{"compound": "AcScUO6", "space_group": "P-31c", "method": "ML-DFT-r2SCAN", "phonon free energy at 50 K [meV per atom]": 58}
{"compound": "SnCoSe", "space_group": "P2_1/c", "method": "ML-DFT-r2SCAN", "phonon free energy at 50 K [meV per atom]": 32}
{"compound": "Li2CdSnSe2S2", "space_group": "C2", "method": "ML-r2SCAN+rVV10", "phonon free energy at 50 K [meV per atom]": 36}
{"compound": "TiSnO4", "space_group": "I41/a", "method": "ML-DFT-r2SCAN", "phonon free energy at 50 K [meV per atom]": 72}
{"compound": "RbLiNp2C2O10", "space_group": "C2/c", "method": "ML-DFT-r2SCAN", "phonon free energy at 50 K [meV per atom]": 85}
{"compound": "Ta3P2Br8Cl3O5", "space_group": "P2_12_12", "method": "ML-DFT-r2SCAN", "phonon free energy at 50 K [meV per atom]": 45}
{"compound": "KBa2AlO4", "space_group": "Pnma", "method": "ML-DFT-r2SCAN", "phonon free energy at 50 K [meV per atom]": 52}
{"compound": "MnAlFe2As4Os", "space_group": "P1", "method": "ML-DFT-r2SCAN", "phonon free energy at 50 K [meV per atom]": 36}
{"compound": "KY2LiS4", "space_group": "Cmcm", "method": "ML-DFT-r2SCAN", "phonon free energy at 50 K [meV per atom]": 38}
{"compound": "Al9Ru16Rh6O6", "space_group": "P4/mmm", "method": "ML-DFT-r2SCAN", "phonon free energy at 50 K [meV per atom]": 49}
{"compound": "CaGd4SeO10", "space_group": "P3", "method": "ML-DFT-r2SCAN", "phonon free energy at 50 K [meV per atom]": 60}
{"compound": "AgAlSiO4", "space_group": "I-4", "method": "ML-DFT-r2SCAN", "phonon free energy at 50 K [meV per atom]": 84}
{"compound": "Zn4MnSe5", "space_group": "Cm", "method": "ML-r2SCAN+rVV10", "phonon free energy at 50 K [meV per atom]": 28}
{"compound": "ZnSn10HgBiAs4", "space_group": "P21/c", "method": "ML-r2SCAN+rVV10", "phonon free energy at 50 K [meV per atom]": 19}
{"compound": "Nb2FeNiZn2", "space_group": "I-42d", "method": "ML-DFT-r2SCAN", "phonon free energy at 50 K [meV per atom]": 34}
{"compound": "Hf3Fe8Si5", "space_group": "I-42d", "method": "ML-DFT-r2SCAN", "phonon free energy at 50 K [meV per atom]": 45}